Estimates for ideal, clean interfaces

crystal, method, remark, ideal work of separation [J m-2]
BaF2(111) (Fm-3m)/AlP(110) (F-43m) interface, ML-r²SCAN+rVV10, -, 1.09
Ca2Pt3O8(0001) (R-3m)/6H SiC(0001)B interface, ML-r²SCAN+rVV10, -, 2.74
MnIr(101) (P4/mmm)/CaCd2Sb2(0001) (P-3m1) interface, ML-r²SCAN+rVV10, this method failed a lab check: work of separation, 1.9
P63/mmc BaNiO3(11-20) on I4/mmm CaO2(001), ML-r²SCAN+rVV10, -, 0.92
TmAu(110) (Pm-3m)/Ag3Sn(100) (Pmmn) interface, ML-r²SCAN+rVV10, -, 2.1
YPtSb(110) (F-43m)/NaErS2(10-14) (R-3m) interface, ML-r²SCAN+rVV10, -, 0.88
Pm-3m TbZn(100) on Fm-3m NaI(100), ML-r²SCAN+rVV10, this method failed a lab check: work of separation, 0.57
HfMo2(110) (Fd-3m)/HfB12(110) (Fm-3m) interface, ML-r²SCAN+rVV10, -, 6.68
BaNbO3(100) (Pm-3m)/Ru4Si3(001) (Pnma) interface, ML-r²SCAN+rVV10, -, 2.19
Nb3Pt(110) (Pm-3n)/TcP3(100) (Pnma) interface, ML-r²SCAN+rVV10, this method failed a lab check: work of separation, 3.68
AuSn(10-10) (P63/mmc)/LiPd(0001) (P-6m2) interface, ML-r²SCAN+rVV10, -, 2.02
TiTc(111) (Pm-3m)/Mo(110) (Im-3m) interface, ML-r²SCAN+rVV10, -, 4.96
Fm-3m BaF2(110) on Fm-3m Mg2Ge(110), ML-r²SCAN+rVV10, -, 1.08
Pm-3m NdZn(110) on P42/mnm RuO2(100), ML-r²SCAN+rVV10, -, 4.15
Pt(001) on a GeO2(110) (rutile type) substrate, ML-r²SCAN+rVV10, this method failed a lab check: a work of adhesion's change between two substrates, 1.13
ScPt3(111) (Pm-3m)/NiS(02-21) (R3m) interface, ML-r²SCAN+rVV10, -, 2.31